Machine-learning estimates, not calculations

Task: estimate the ML-estimated r²SCAN+rVV10 result for ZnGeO3(0001) grown on c-BN(111)B.
Answer: work of separation 2.4 J/m²

Q: What does ML-estimated r²SCAN+rVV10 give for Fd-3m C(111) on I41/a BaAu2O4(110)?
A: The work of separation is 2.1 J/m².

Q: What does ML-estimated r²SCAN+rVV10 give for La2O2S(0001) grown on Ba2CaWO6(101)?
A: The work of separation is 0.9 J/m².

Q: What does ML-estimated r²SCAN+rVV10 give for Rh(110) grown on Ag(111)?
A: The work of separation is 2.8 J/m².

Task: estimate the ML-estimated r²SCAN+rVV10 result for BiPO4(0001) grown on NaYS2(0001).
Answer: work of separation 0.9 J/m²

Q: What does ML-estimated r²SCAN+rVV10 give for Cmcm TiSi2(001) on I-42d AgGaSe2(110) (remark: this method failed a lab check: work of separation)?
A: The work of separation is 1.1 J/m².

Q: What does ML-estimated r²SCAN+rVV10 give for Pd4Se(100) grown on CuS2(110)?
A: The work of separation is 2.4 J/m².

Task: estimate the ML-estimated r²SCAN+rVV10 result for P21/m ZrTe3(001) on Pm-3m Ti3AlC(100).
Answer: work of separation 1.6 J/m²

Task: estimate the ML-estimated r²SCAN+rVV10 result for P4/nmm ZrSiS(001) on P63/mmc MoS2(0001) (remark: this method failed a lab check: work of separation).
Answer: work of separation 0.3 J/m²

Q: What does ML-estimated r²SCAN+rVV10 give for LaRu2(110) grown on ScAs(100)?
A: The work of separation is 2.3 J/m².

Q: What does ML-estimated r²SCAN+rVV10 give for C2/m Nb6C5(11-1) on P42/nmc HfO2(101) (remark: this method failed a lab check: work of separation)?
A: The work of separation is 2 J/m².

Q: What does ML-estimated r²SCAN+rVV10 give for Dy(10-10) grown on BaSi2O5(100) (remark: this method failed a lab check: work of separation)?
A: The work of separation is 0.9 J/m².